Estimated by a model fitted to DFT

compound & space group & case & method & remark & result \\
\hline
2H-molybdenum disulfide & P6$_{3}$/mmc & defect pair of a Be dopant on a Mo site and Co at an interstitial site & ML-HSE06 & shallow levels aren't counted & charge-state transition level (0/−) referenced to the VBM 0.16 eV \\
β-Ga2O3 & C2/m & Ag on Ga's site next to Se on O's site & ML-predicted HSE06 & shallow levels aren't counted & charge-state transition level (5+/4+) referenced to the VBM 0.59 eV \\
hafnon (hafnium silicate) & - & defect pair of C at an interstitial site and H at an interstitial site & ML-estimated HSE06 & - & E$_{b}$ (isolated defects minus complex) for C$_\text{i}^{×}$ + H$_\text{i}^{•}$ ⇌ (C$_\text{i}$-H$_\text{i}$)$^{•}$ 1.18 eV \\
hexagonal lanthanum oxide & - & defect pair of a Lu dopant on a La site and an Y dopant on a La site & surrogate HSE06 & shallow levels aren't counted & charge-state transition level (+/0) under the CBM 4.8 eV \\
4H-silicon carbide & - & vacancy-mediated vanadium diffusion on the C sublattice, +1 charge state & ML-predicted r2SCAN & - & migration barrier 5.34 eV \\
gallium nitride & - & defect pair of F at an interstitial site and Mn at an interstitial site & estimated HSE06 & shallow levels aren't counted & charge-state transition level (+/0) referenced to the VBM 2.09 eV \\
cubic carbon & Fd$\bar{3}$m & defect pair of Au at a substitutional site and Cu at a substitutional site & ML-estimated HSE06 & - & E$_{b}$ (isolated defects minus complex) for Fermi level at the conduction band minimum 0.18 eV \\
magnesium oxide & - & interstitial P diffusion, +1 charge state & ML-predicted r2SCAN & - & migration barrier 1.31 eV \\
tungstenite (tungsten disulfide) & P6$_{3}$/mmc & defect pair of a Mo dopant on a W site and a Sr dopant on a W site & estimated HSE06 & shallow levels aren't counted & charge-state transition level (0/−) referenced to the VBM 0.43 eV \\
HfO2 & Pca21 & B on Hf's site next to Mn on Hf's site & ML-predicted HSE06 & - & E$_{b}$ (isolated defects minus complex) for Fermi level at the host's own trapped hole's level 0.36 eV \\
α-quartz silica & - & defect pair of a Te dopant on an O site and F at an interstitial site & ML-predicted HSE06 & shallow levels aren't counted & charge-state transition level (2+/+) referenced to the VBM 0.52 eV \\
gallium arsenide & - & interstitial Ge diffusion, +4 charge state & ML-predicted r2SCAN & - & migration barrier 1.63 eV \\
rhombohedral LaAlO3 & R-3c & interstitial F next to interstitial Li & ML-HSE06 & - & E$_{b}$ (isolated defects minus complex) for F$_\text{i}$′ + Li$_\text{i}^{•}$ ⇌ (F$_\text{i}$-Li$_\text{i}$)$^{×}$ 0.5 eV \\
monoclinic ZrO2 & P21/c & C on O's site next to interstitial Fe & ML-estimated HSE06 & shallow levels aren't counted & charge-state transition level (6+/5+) referenced to the VBM 2.19 eV \\
diamond-cubic Ge & Fd-3m & Ga on Ge's site next to Sb on Ge's site & ML-HSE06 & - & E$_{b}$ (isolated defects minus complex) for neutral defects 1.19 eV \\
sinoite (disilicon dinitride oxide) & - & defect pair of a C dopant on an O site and Li at an interstitial site & ML-predicted HSE06 & - & E$_{b}$ (isolated defects minus complex) for Fermi level at the valence band maximum -0.58 eV \\